This document contains no calculations or measurements, only machine-learned estimates of what each named method would give. Some random noise has been added.

When the W_i defect located at the Si (110)/SrSi boundary (remark: an idealized interface) is treated with surrogate r2SCAN, the solute segregation energy (energy with the dopant at its preferred interface site less that with it in the semiconductor) is -1.2 eV.
For the binding energy (positive if they attract) (between neutral defects) for a pair made of W in an interstitial position and a substitutional Ti dopant in diamond-cubic germanium (Fd-3m), the surrogate HSE06 value is 1.78 eV.
Going by surrogate HSE06, the E$_{bind}$ for neutral defects (energy cost of separating the pair) for a defect pair of Ti on the Zr site and Ti on the Zr site in baddeleyite (zirconia) should be 0.92 eV.
The surrogate HSE06 prediction for the binding energy of the complex for neutral defects (positive = bound) of a substitutional P impurity at the O site next to a substitutional Pd impurity at the Ti site in anatase (TiO2) is 2.5 eV.
Here the dopant segregation energy for the B_i defect placed at the PdSn3-on-Si (001) interface (remark: an idealized interface) is given by surrogate r2SCAN as -3.5 eV.
The value we adopt for the surrogate r2SCAN relaxed interfacial work of separation of Ni (001) bonded to Y2SiO5 (001) with 3/4 ML of phosphorus in between (remark: not checked against measurements) is 0.6 J/m2.
In surrogate HSE06, the binding energy of the complex for neutral pair from neutral constituents (positive = bound) associated with P on Ge's site next to Pd on Si's site in zinc-blende SiGe (F-43m, an ordered alloy) is 2.1 eV.
[surrogate r2SCAN+rVV10] The interfacial work of separation (both surfaces relaxed, impurity retained by the one that binds it more strongly) for the Ga (010)/TiSi (001) boundary decorated with boron at 1.44 monolayer coverage (remark: this method has passed no lab check, and failed one on pairs that react) is 1.94 J/m2.
Here the segregation energy (negative when the best interface site is more stable than a site inside the semiconductor) for the Be_Si substitutional defect at the buried interface of RhSi-covered SiGe (001) (remark: an idealized interface) is given by surrogate r2SCAN as about -1.4 eV.
The surrogate r2SCAN+rVV10 data give the relaxed interfacial work of separation for the Sn (100)/C49-structured TiSi2 (001) interface after the addition of 5.3 atoms/nm² of chlorine (remark: this method has passed no lab check, and failed one on pairs that react) as 0.6 J/m2.
If surrogate HSE06 is used for an Ag–S defect pair (Ag_{i}–S_{Te}) in zinc-blende ZnTe, the resulting binding energy Eb (energy released on pairing) for neutral defects is 0.2 eV.
The surrogate r2SCAN+rVV10 prediction for the film-substrate work of separation (including relaxation, with the impurity remaining on the surface where it is more stable) of MgF2 (101) covered first with 4.9e14 chlorine atoms per square centimetre and then with Rh (111) (remark: this method failed a lab check: a work of adhesion's change between two substrates) is 0.4 J/m2.
